## tetragonal VFe₃OF₁₀ in P4/nmm, tetragonal
ML-r2SCAN+U results
average volume per atom: 12 A^3/atom

## triclinic PtCrF₅(11̄3) surface in P1̄, triclinic, from the bulk band edges
ML-r2SCAN+U results
EA: 5.7 eV

## monoclinic YHBrCl in P2₁, monoclinic
ML-r2SCAN+rVV10 results
splitting of the top two valence bands: 0.31 eV

## hexagonal SrCuAuO₂ in P6₃/mmc, hexagonal
ML-DFT-r2SCAN results
predicted smallest direct band-gap energy Eg,dir: 2.0 eV